# Neural-network predictions for real and hypothetical materials

Calculations on MoNd$_{15}$B$_{16}$ (Cmm2, orthorhombic) with ML-r²SCAN yield a bulk modulus of 64 GPa.